Surrogate-model predictions

| formula | theory | remark | work of separation [J m-2] |
|---|---|---|---|
| cubic Si (110)/orthorhombic LaGaO3 (100) | ML-r²SCAN+rVV10 | - | 2.02 |
| tetragonal CuAu (101)/rock-salt KH (110) | ML-r²SCAN+rVV10 | this method failed a lab check: work of separation | 0.93 |
| marcasite-type CuSe2 (001)/tetragonal TaP (101) | ML-r²SCAN+rVV10 | - | 2.94 |
| B2 ErMg (100)/rhombohedral Ge4As2Te7 (0001) | ML-r²SCAN+rVV10 | this method failed a lab check: work of separation | 2.7 |